Sc2ZrAg (P4/mmm) was studied in ML-DFT-r2SCAN, where its longitudinal wave speed c<sub>L</sub> equals 4.74 km s⁻¹.

Within ML-r2SCAN+rVV10, La<sub>2</sub>AuAs (No. 63) is found to have a longitudinal wave speed c<sub>L</sub> of 3.54 km s⁻¹.

Within ML-DFT-r2SCAN, Mn<sub>2</sub>Al<sub>3</sub>O<sub>6</sub> (No. 10) is found to have a longitudinal wave speed c<sub>L</sub> of 8.21 km s⁻¹.

YMnPdGe2 (I-4m2) was studied in ML-DFT-r2SCAN, where its longitudinal wave speed c<sub>L</sub> equals 4.96 km s⁻¹.

Within ML-r2SCAN+U, MgLa<sub>2</sub>S<sub>2</sub>Ti<sub>2</sub>O<sub>12</sub> (No. 5) is found to have a longitudinal wave speed c<sub>L</sub> of 5.93 km s⁻¹.

Within ML-DFT-r2SCAN, Pd<sub>2</sub>Ag<sub>3</sub>Ge<sub>2</sub> (No. 44) is found to have a longitudinal wave speed c<sub>L</sub> of 3.90 km s⁻¹.

Y13Al3In11Ni6Ru (Cmmm) was studied in ML-DFT-r2SCAN, where its longitudinal wave speed c<sub>L</sub> equals 4.57 km s⁻¹.

Within ML-DFT-r2SCAN, InHf3Zn4 (Pmmm) is found to have a longitudinal wave speed c<sub>L</sub> of 4.13 km s⁻¹.

Within ML-DFT-r2SCAN, LiHgPS<sub>4</sub> (No. 113) is found to have a longitudinal wave speed c<sub>L</sub> of 3.42 km s⁻¹.

Zn<sub>2</sub>InGa<sub>4</sub>Ag<sub>4</sub> (No. 16) was studied in ML-DFT-r2SCAN, where its longitudinal wave speed c<sub>L</sub> equals 3.54 km s⁻¹.

Within ML-r2SCAN+rVV10, Al5GeSe4 (P31m) is found to have a longitudinal wave speed c<sub>L</sub> of 4.08 km s⁻¹.

Within ML-DFT-r2SCAN, LaHf<sub>3</sub>Ag<sub>2</sub> (No. 191) is found to have a longitudinal wave speed c<sub>L</sub> of 3.66 km s⁻¹.

Ni-diopside (CaNiSi<sub>2</sub>O<sub>6</sub>) was studied in ML-r2SCAN+U, where its longitudinal wave speed c<sub>L</sub> equals 7.67 km s⁻¹.

Within ML-DFT-r2SCAN, TaRuGe (No. 62) is found to have a longitudinal wave speed c<sub>L</sub> of 5.24 km s⁻¹.

Rh3Ca2Al (P4/mmm) was studied in ML-DFT-r2SCAN, where its longitudinal wave speed c<sub>L</sub> equals 5.03 km s⁻¹.

MnSe5 (Cmcm) was studied in ML-r2SCAN+rVV10, where its longitudinal wave speed c<sub>L</sub> equals 3.11 km s⁻¹.

Within ML-r2SCAN+U, Li<sub>2</sub>CuBr<sub>4</sub> (No. 15) is found to have a longitudinal wave speed c<sub>L</sub> of 2.91 km s⁻¹.

Within ML-DFT-r2SCAN, La<sub>2</sub>Pt<sub>3</sub>AgSi<sub>4</sub> (No. 115) is found to have a longitudinal wave speed c<sub>L</sub> of 4.82 km s⁻¹.

Within ML-DFT-r2SCAN, Sc2Co3RhSi4 (P-4m2) is found to have a longitudinal wave speed c<sub>L</sub> of 7.22 km s⁻¹.

Within ML-DFT-r2SCAN, WCoPt<sub>14</sub> (No. 123) is found to have a longitudinal wave speed c<sub>L</sub> of 4.34 km s⁻¹.

Within ML-DFT-r2SCAN, WMnP (No. 129) is found to have a longitudinal wave speed c<sub>L</sub> of 5.44 km s⁻¹.

Within ML-DFT-r2SCAN, SnZrO3 (Ibam) is found to have a longitudinal wave speed c<sub>L</sub> of 5.27 km s⁻¹.

MnSnTi<sub>3</sub> (No. 74) was studied in ML-DFT-r2SCAN, where its longitudinal wave speed c<sub>L</sub> equals 5.28 km s⁻¹.

Within ML-DFT-r2SCAN, Y<sub>4</sub>Ru<sub>2</sub>Bi (No. 166) is found to have a longitudinal wave speed c<sub>L</sub> of 3.83 km s⁻¹.